According to ML-DFT-r2SCAN, the (112) tetragonal CaWO4 surface (from the bulk band edges) has an ionization energy of 7.99 eV. At the ML-r²SCAN+rVV10 level, a-Ti0.59Si0.41O2 (remark: a learned potential made the glass) shows a mass density of 3.05 g/cm³. According to ML-DD-RSH-CAM, an O vacancy in Mg2ZnIrO6 (R3, rhombohedral) (remark: further charges may be stable) has a (+/0) level relative to the valence band maximum of 1.97 eV. At the ML-DFT-r2SCAN level, Ti11IrB24 (R-3m) shows a bulk elastic modulus of 268 GPa. According to ML-DFT-r2SCAN, PbGeO4 (I-4, tetragonal) has a clamped-ion permittivity ε∞ computed with the r2SCAN functional of 3.30. According to ML-DFT-r2SCAN, an AuZn contact on silicon(110), with Al segregated at the interface has an interfacial energy of 0.66 J/m2. According to ML-DFT-r2SCAN, the (010) CdBeS4 surface (P21/c, monoclinic) has an ionization energy of 5.49 eV. According to ML-DFT-r2SCAN, Ba3Sc2Ti42Zn (I-4m2) has an estimated electronic band gap of 0.00 eV. According to ML-DFT-HSE06, Gd on Ag's site in Ag2VO2(AsO4) (P-1) (remark: further charges may be stable; 4f levels left out) has a (+/0) level relative to the valence band maximum of 2.30 eV. According to ML-r²SCAN with HSE06's shift, a-Te0.34Ag0.33Sb0.27Ti0.06 (remark: a learned potential made the glass; this method failed a lab check) has an estimated E_Tauc of 0.64 eV. At the ML model of the study of adsorption in HSE06 (starting from r²SCAN's structures) level, the (210) Ge5Mo3Pt2W4Au surface (P-4m2, tetragonal) shows a HSE06 adsorption energy of H of -0.88 eV. At the ML-DFT-HSE06 level, a substitutional C impurity at the P site in Ga7ScP8 (F-43m, cubic) (remark: further charges may be stable) shows a (0/-) level relative to the valence band maximum of 0.08 eV. At the ML-r²SCAN+rVV10 level, the scheelite-structured calcium molybdate (001)–cobalt aluminide (110) interface (remark: this method failed a lab check) shows a work of separation (WoS) of 0.86 J/m2. At the ML-DFT-PBEsol level, La3Y4Ag (P31m) shows a ΔHf of -0.01 eV atom⁻¹. At the ML-DFT-r2SCAN level, the (110) CaMg3S4 surface (I-42m, tetragonal) shows an ionization energy of 6.13 eV. At the ML-r²SCAN+rVV10 with HSE06 band edges level, the AlInN2(100) [wurtzite (11-20)]/potassium phosphide (10-11) heterojunction shows a valence band discontinuity ΔEv (positive if higher in AlInN2) of -1.09 eV. According to ML-DFT-r2SCAN, the (100) Sr2InAlO5 surface (P-1, triclinic) (from the bulk band edges) has an ionization energy of 5.84 eV. At the ML-DFT-r2SCAN level, Sr solute in Ni at 750 K shows a ΔG_seg at grain boundaries of -2.17 eV. At the ML-DFT-r2SCAN level, Li3Al13Ge5Pt (P-4m2, tetragonal) shows a bulk elastic modulus of 77 GPa. At the ML-r²SCAN with HSE06 band edges level, a LaRh3 contact on CdZnTe2(001) (remark: this method failed a lab check) shows a φBn of 0.26 eV. According to ML-r²SCAN+rVV10 with HSE06 band edges, a film of YbIn(100) on AlGaN2(010) [wurtzite (10-10)], lattice match 4 (remark: this method failed a lab check) has a φBn of 1.99 eV. According to ML-r²SCAN+rVV10, tin selenide (010) [Cmcm]/calcium sulfide (100) (remark: this method failed a lab check) has a work of interfacial separation of 0.44 J/m2. According to ML-DFT-r2SCAN, the (001) RbIr2O4 surface (P21/m, monoclinic) has a work function Φ of 1.39 eV. According to ML-DFT-r2SCAN, a-Hf<sub>0.8</sub>Ta<sub>0.13</sub>Sn<sub>0.07</sub>O<sub>2.065</sub> (remark: a learned potential made the glass) has a static dielectric constant of 18.9.